Surrogate-model predictions

ML-r²SCAN+rVV10 predicts that P-4m2 Si3Ge(110) [diamond structure (100)] on I4/mmm Sr2ZnN2(001) has a W_sep of 2.06 J/m².

ML-r²SCAN+rVV10 predicts that a trigonal Co2AlSi2(0001)/rhombohedral NaYS2(0001) junction (remark: this method failed a lab check: work of separation) has a W_sep of 0.55 J/m².